Machine-learning estimates, not calculations

zinc-blende GaAs (F-43m), C on Ga's site next to Ga on As's site by ML-HSE06 → binding energy (positive if they attract) (C_Ga(+1) + Ga_As(-2) → C_Ga–Ga_As(-1)) 1.66 eV
wurtzite GaN, H interstitial and substitutional La on the Ga site on neighbouring sites by estimated HSE06 → complex binding energy, La_Ga(0) + H_i(+1) → La_Ga–H_i(+1) 0.66 eV
alpha-Ge, nearest-neighbor pair of Ta at a Ge site and Si in place of one Ge atom by ML-estimated HSE06 → binding energy (Fermi level at mid-gap) -0.02 eV
4H-SiC, In_Si-H_i pair by ML-estimated HSE06 → energy released by the reaction In_Si(-1) + H_i(-1) → In_Si–H_i(-2) -0.37 eV
α-Al2O3, substitutional Mn on the Al sublattice paired with a V_Al vacancy by ML-HSE06 → energy released by the reaction Mn_Al(+2) + v_Al(+1) → Mn_Al–v_Al(+3) 0.1 eV
β-Ga2O3 (C2/m), Fe replacing a Ga atom next to interstitial Ni by ML-estimated HSE06 → pair binding energy (Fe_Ga(0) + Ni_i(+2) → Fe_Ga–Ni_i(+2)) 0.06 eV
rock-salt MgO, nearest-neighbour configuration of Sn substituting for Mg and Li at a site normally held by Mg by surrogate HSE06 → binding energy (positive if they attract) (between neutral defects) 4.65 eV
zinc-blende ZnS, Mg at a site normally held by Zn and H at an interstitial site side by side by ML-HSE06 → binding energy (attraction positive) for Mg_Zn(0) + H_i(+1) → Mg_Zn–H_i(+1) 0.18 eV
crystalline InGaZnO4, with Ga and Zn ordered in rows, complex of the In vacancy and Sc occupying one Zn site at nearest-neighbour separation by surrogate HSE06 → binding energy of the neutral pair 1.91 eV
monoclinic ZrO2, F_i-Ni_i complex by ML-predicted HSE06 → complex binding energy, F_i(-1) + Ni_i(+2) → F_i–Ni_i(+1) 0.77 eV
cubic Y2O3 (Ia-3), Li_Y-Mg_Y pair by surrogate HSE06 → binding energy of the neutral pair 1.19 eV
polar orthorhombic HfO2 (Pca21), Ta replacing a Hf atom paired with a Na interstitial by surrogate HSE06 → binding energy (positive if they attract) (Ta_Hf(+1) + Na_i(+1) → Ta_Hf–Na_i(+2)) 0 eV
wurtzite BeO, extra, interstitial H atom beside Ag in place of one Be atom by surrogate HSE06 → binding energy for E_F pinned at the valence band's top -0.2 eV
2H-MoS2 (P63/mmc), extra, interstitial H atom beside Zn in place of one Mo atom by ML-predicted HSE06 → neutral complex dissociation energy 1.74 eV
zircon-type HfSiO4, complex of Al at a Si site and a Re_Si substitution by estimated HSE06 → neutral binding energy 4.03 eV
rutile GeO2 (P42/mnm), interstitial Be and one Sb atom in place of a host Ge atom side by side by ML-predicted HSE06 → binding energy when E_F lies at the conduction band's bottom 0.02 eV